Learned estimates of DFT results (not calculations):

formula & symmetry & theory & max. coupling kt² [%] \\
\hline
BeP$_2$Sn & P$\bar{4}$m2, tetragonal & ML-DFT (r2SCAN) & 0.00 \\
CaDyO$_6$SbSr & Pc, monoclinic & ML-DFT (r2SCAN) & 0.38 \\
BiO$_4$P & P3$_1$21, trigonal & ML-DFT (r2SCAN) & 6.77 \\
stannite Cu$_2$GeTe$_4$Zn & - & ML-DFT (r2SCAN) & 0.00 \\
Bi5Gd3O12 & P1 & ML-r2SCAN and HSE06 & 2.62 \\
F$_4$NiRa & Cmc2$_1$, orthorhombic & ML-r2SCAN+U and HSE06 & 3.92 \\
AlPSZn & R3m, rhombohedral & ML-DFT (r2SCAN) & 0.17 \\
B$_2$HgSe$_4$ & I$\bar{4}$, tetragonal & ML-r2SCAN+rVV10 and r2SCAN & 0.75 \\
AsBaLaS & R3m, rhombohedral & ML-r2SCAN+rVV10 and r2SCAN & 0.21 \\
O$_{32}$Sb$_{12}$Ta$_3$V & P1, triclinic & ML-DFT (r2SCAN) & 4.28 \\
MnSSeY & P3m1, trigonal & ML-DFT (r2SCAN) & 1.18 \\
O$_5$RuSr$_2$ & I4mm, tetragonal & ML-DFT (r2SCAN) & 13.20 \\
CaNa$_2$O$_6$Si$_2$ & Fdd2, orthorhombic & ML-DFT (r2SCAN) & 4.82 \\
BaGa$_3$LaO$_7$ & Cmm2, orthorhombic & ML-DFT (r2SCAN) & 2.18 \\
BeNa$_2$O$_6$Si$_2$ & Fdd2, orthorhombic & ML-DFT (r2SCAN) & 4.56 \\
SSiTe & Ima2, orthorhombic & ML-r2SCAN+rVV10 and r2SCAN & 0.81 \\
Mg$_2$NbO$_6$V & R3, rhombohedral & ML-r2SCAN+U and HSE06 & 1.30 \\
CsHO$_4$Se & P1, triclinic & ML-DFT (r2SCAN) & 1.23 \\
SrTb2Zn3O7 & P4322 & ML-DFT (r2SCAN) & 0.03 \\
BaCa$_2$Ni$_4$O$_{21}$Y$_7$ & P1, triclinic & ML-r2SCAN and PBEsol+U & 0.53 \\
KGaP4O12 & P21 & ML-DFT (r2SCAN) & 1.59 \\
Ba$_2$OS$_6$Ti$_2$Zn & P$\bar{4}$2$_1$m, tetragonal & ML-DFT (r2SCAN) & 0.54 \\
Ga$_2$MnS$_4$ & I$\bar{4}$, tetragonal & ML-r2SCAN+rVV10 and r2SCAN & 0.37 \\
GeMnNO & Pmc2$_1$, orthorhombic & ML-DFT (r2SCAN) & 10.50 \\